Estimates, from a fitted model

compound | ML-estimated highest zone-center phonon frequency [cm⁻¹]
K3InSb2 (potassium indium antimonide) | 187
C0.36N0.64 | 2498
Co2Al2Se5 (cobalt aluminum selenide) | 435
Tl0.4Cs0.6FeBr4 | 276
Y0.96Tm0.04Ni0.74Sb1.76 (yttrium thulium nickel antimonide) | 211
LiBr0.2I0.8 | 180
S(ClO3)2 | 1286
Ag2ZnSnTe4 | 192
Mo5O16Rb2 | 1025
SrVSe3 | 276
In12N (P6/mmm) | 255
CuI2 | 184
CsMgF3 | 460
Ge2Se3 (R-3) | 325
Ce10Nb2RbS20 | 353
HfSnTe4 | 195
In0.85Ga0.15As (indium gallium arsenide) | 241
SnTiF6 (tin titanium fluoride) | 638
Ag2As2H2O7 | 1831
PdS2Br | 454
Na2TiGe3S9 | 471
Cu2ReTe2 (copper rhenium telluride) | 227
Al2Ag4MoO8 (aluminum silver molybdenum oxide) | 883
Cs6RbPt3Br13 (cesium rubidium platinum bromide) | 223
Na3YbCl6 (sodium ytterbium chloride) (P2_1/c) | 290
PrPtPO | 548
ScAgSe2 (scandium silver selenide) | 246
K0.192Cu1.728O0.96N0.12 | 760
Gd(OCs)3 | 445
Ag3SeI (Pm-3m) | 185
LaAl3(TmO3)4 | 790
CaSbTiFeO6 | 755